crystal  symmetry  system  functional  remark  result
CuCoS2  R-3m  Co on S's site, in the growth that favours it most  ML-r2SCAN+rVV10 with HSE06 band edges  further charges may be stable  ΔHf (EF = E_VBM + Eg/2) 2.90 eV
a-Al–Si–Mg–Ta–O (13.4 at.% Al, 10.8 at.% Si, 7.8 at.% Mg, 5.2 at.% Ta and 62.7 at.% O)  -  -  an ML model of a learned potential  -  density ρ 3.57 g/cm^3